Estimated by a model fitted to DFT

* monoclinic HfO2, F at an interstitial site paired with the Be-on-Hf substitution at nearest-neighbour distance: ML-predicted HSE06 reaction energy gain for Be_Hf(-2) + F_i(-1) → Be_Hf–F_i(-3) 0.06 eV
* 4H-SiC in P63mc, Co_Si substitution next to Si on the C site: ML-HSE06 defect-pair binding energy for Co_Si(0) + Si_C(0) → Co_Si–Si_C(0) 1.19 eV
* wurtzite GaN, first-neighbour pair formed by F substituting for N and Sn substituting for Ga: ML-predicted HSE06 neutral-state association energy 1.11 eV
* monoclinic ZrO2 in P21/c, complex of Li occupying one Zr site and the Ga_Zr substitutional defect at nearest-neighbour separation: ML-HSE06 stabilization energy of the pair in Ga_Zr(0) + Li_Zr(+1) → Ga_Zr–Li_Zr(+1) 1.12 eV
* alpha-Al2O3, 1NN complex of a single S atom replacing O with the Y-on-Al substitution: ML-predicted HSE06 (remark: shallow levels aren't counted) +4/+2 thermodynamic level (from VBM) 0.75 eV
* silicon, As on Si's site next to La on Si's site: ML-HSE06 (remark: shallow levels aren't counted) +2/+1 thermodynamic level (from VBM) 0.18 eV